These calculated values have been blurred a little, so none is exact

Task: estimate the approximate HSE06 result for the first-neighbour pair formed by the H interstitial and Ca on the Al sublattice in wurtzite AlN.
Answer: binding energy (positive if they attract) (Ca_Al(-1) + H_i(+1) → Ca_Al–H_i(0)) 1.98 eV

Task: estimate the approximate HSE06 result for a Mg_Ga substitution paired with magnesium substituting for gallium in wurtzite GaN.
Answer: binding energy (Fermi level at mid-gap) -0.16 eV

Q: What does approximate r2SCAN give for Mn_int with charge +1 in SiC (3C) (remark: At the highest saddle the closed shell isn't the lowest electronic state; If the spin changes on the way, to 4 unpaired electrons, the barrier in r2SCAN could be as low as 2.45 eV; If the spin changes on the way, to 4 unpaired electrons, the barrier in HSE06 could be as low as 2.24 eV; If the spin changes on the way, to 2 unpaired electrons, the barrier in r2SCAN in the smaller cell could be as low as 3.25 eV)?
A: The migration barrier (in all three dimensions) is 3.38 eV.

Q: What does approximate HSE06 give for Si on the Hf site next to an O vacancy in monoclinic HfO2 (remark: some electrons of Si_Hf–v_O(-4) may be the host's own; some electrons of Si_Hf(-2) may be the host's own)?
A: The fixed-charge binding energy for Si_Hf(-2) + v_O(-2) → Si_Hf–v_O(-4) is 1.17 eV.

Q: What does approximate HSE06 give for the F_O-Ti_Al pair in α-Al2O3?
A: The binding energy (positive if they attract) (Fermi level at the valence band's top) is -0.62 eV.

Task: estimate the approximate HSE06 result for the Be_Ga-V_Ga complex in zinc-blende GaAs (remark: Be_Ga–v_Ga can rearrange into a lower defect; v_Ga can rearrange into a lower defect).
Answer: defect-pair binding energy for Be_Ga(-1) + v_Ga(-3) → Be_Ga–v_Ga(-4) -0.95 eV

Task: estimate the approximate HSE06 result for the nearest-neighbour configuration of a single O interstitial and the O_i defect in α-quartz SiO2.
Answer: charge-conserving binding energy for O_i(-1) + O_i(0) → O_i–O_i(-1) 1.86 eV

Task: estimate the approximate HSE06 result for a nearest-neighbor pair of Si replacing a Hf atom and a Si_Hf substitution in Hf0.5Zr0.5O2 in hafnia's polar orthorhombic form, with Hf and Zr in alternate (001) planes (remark: some electrons of Si_Hf–Si_Hf(-2) may be the host's own).
Answer: energy gain upon Si_Hf(-1) + Si_Hf(-1) → Si_Hf–Si_Hf(-2) 0.85 eV

Q: What does approximate HSE06 give for the Zr_Ga-O_i complex in beta-Ga2O3 (C2/m)?
A: The transition level above valence band (+1/-1) is 2.7 eV.

Q: What does approximate HSE06 give for an As_Si substitution paired with substitutional Pt on the Si sublattice in silicon?
A: The charge-conserving binding energy for As_Si(+1) + Pt_Si(0) → As_Si–Pt_Si(+1) is 0.42 eV.

Q: What does approximate HSE06 give for a single O vacancy with the F-on-O substitution as its nearest neighbour in m-ZrO2?
A: The +1/0 ionization level above the VBM is 4.78 eV.